{"compound": "Al0.7Si0.3O1.65 in contact with SiGe", "method": "ML-r²SCAN with hybrid band edges", "remark": "a learned potential made the glass; this method failed a lab check", "conduction band offset (barrier for electrons) [eV]": 2.51}
{"compound": "Ca0.6Nd0.4O1.2 in contact with AlGaAs2", "method": "ML-r²SCAN with hybrid band edges", "remark": "a learned potential made the glass; this method failed a lab check; 4f levels left out", "conduction band offset (barrier for electrons) [eV]": 0.87}